Approximate values from a learned model for real and hypothetical materials (not calculations).

At the ML-r2SCAN meta-GGA level, ZnCo3As4Ru3 [Cm] shows a modulus of elasticity in shear of 67 GPa.
At the ML-r2SCAN meta-GGA level, the (001) face of Y₃InO [I4/mmm, tetragonal] shows a r²SCAN adsorption energy of H of -0.72 eV.
At the ML-r²SCAN+rVV10 level, Hg₃PI₃ [Pm, monoclinic] shows a hole mass of 0.65 m_e.
According to ML-r2SCAN meta-GGA, Zn2Cr4In4SiS16 [P1] has a predicted VBM–CBM gap of 1.35 eV.
According to ML-r²SCAN+rVV10 with HSE06 band edges, an In antisite on the Zn site in ZnInSbTe [R3m, rhombohedral] (remark: further charges may be stable) has a charge-state transition level (+1/0) referenced to the VBM of 1.01 eV.
At the ML-HSE06 with spin–orbit coupling level, the junction between GaP₀.₅₆₂₅Sb₀.₄₃₇₅ and gallium arsenide, strained to InSb (001) (remark: this method failed a lab check) shows a ΔE_v (GaP₀.₅₆₂₅Sb₀.₄₃₇₅ relative to GaAs) of 0.04 eV.
At the ML-r²SCAN+rVV10 level, the molybdenum disulfide (0001) (P6₃/mmc)/silicon(110) (Fd3̄m) interface, lattice match 4 (remark: this method failed a lab check) shows a work of separation of 0.37 J/m².
According to ML-r2SCAN meta-GGA, Ag₂Hg₂SiTeS₄ [P2₁, monoclinic] has a formation energy per atom of -0.32 eV per atom.
At the ML-r2SCAN meta-GGA level, 6H-SiC(0001̄) contacted by titanium silicon carbide shows an interface energy of 0.31 J/m².
At the ML-r2SCAN meta-GGA level, FeBrO₂ [P3₁21, trigonal] (remark: without LO-TO splitting) shows a highest Γ-point phonon frequency of 730 1/cm.
At the ML-r²SCAN+rVV10 with HSE06 band edges level, the dicalcium nitride–monolayer zirconium diselenide interface (remark: this method failed a lab check) shows a φ_Bn of 0.14 eV.
At the ML-r²SCAN+rVV10 level, calcium(111) deposited on strontium oxide (110) (remark: this method failed a lab check) shows a work of separation of 1.36 J/m².